Output of a DFT surrogate for materials that may not exist:

[ML-r²SCAN and r²SCAN+rVV10] BaCsCl3 in No. 194: electronic part of the relative permittivity (εel) = 2.58